Formula & Symmetry & System & Functional & Remark & Result \\
\hline
BiGaO$_{3}$/K$_{0.5}$Ag$_{0.5}$Ta$_{0.75}$Sb$_{0.25}$O$_{3}$ heterostructure, strained to SrTiO$_{3}$ (001) & - & - & an ML model of a dielectric-dependent hybrid+SOC & this method failed a lab check & ΔE$_{v}$ (BiGaO$_{3}$ relative to K$_{0.5}$Ag$_{0.5}$Ta$_{0.75}$Sb$_{0.25}$O$_{3}$) 0.8 eV \\
amorphous Si–Sc–O–N (25.4 at.% Si, 14.3 at.% Sc, 36.2 at.% O and 24.1 at.% N) & - & - & ML-HSE06 & a learned potential made the glass & predicted electronic band gap taking tail states into account 4.1 eV \\
Al0.375Ga0.625Sb/InP on InP(001) & - & - & ML-HSE06+SOC & this method failed a lab check & ΔE$_{v}$ (Al$_{0.375}$Ga$_{0.625}$Sb relative to InP) 1.1 eV \\
BaS$_{3}$(001) covered by TaTe$_{4}$(100) & - & - & ML-r²SCAN+rVV10 with HSE06 band edges & this method failed a lab check & Schottky barrier to the conduction band 0.9 eV \\
Pd(111) on NaF(110) (rock salt structure) & - & - & ML-r²SCAN+rVV10 & this method failed a lab check & interface separation energy 0.7 J/m^2 \\
amorphous Si–Mg–O–N (26.4 at.% Si, 16.2 at.% Mg, 34.5 at.% O and 23 at.% N) & - & - & ML-r²SCAN & a learned potential made the glass & formation energy -2.1 eV/atom \\
CoSn$_{2}$/Ge(110) Schottky contact & - & - & ML-r²SCAN & - & energy per unit interface area 0.7 J/m^2 \\
crystalline HfWC2 on amorphous ZrO2 & - & - & ML-r²SCAN & a learned potential made the glass & work per unit area to separate the interface without relaxation 2.2 J/m^2 \\
amorphous La–Y–Sr–O (30.6 at.% La, 6.1 at.% Y, 4.1 at.% Sr and 59.2 at.% O) & - & - & ML-r²SCAN+rVV10 & a learned potential made the glass & formation energy -3.6 eV/atom \\
YZnTe2 & Amm2 & - & ML-r²SCAN+rVV10 & - & E$_{f}$ -1.0 eV/atom \\
(100) monoclinic BaPt$_{2}$Si$_{9}$ surface & #15 & from the bulk band edges & ML-HSE06 & - & valence band maximum below the vacuum level 4.4 eV \\
(100) tetragonal Ba$_{4}$Zr$_{3}$TiO$_{12}$ surface & #123 & - & ML-r²SCAN & - & surface energy σ 1.1 J/m^2 \\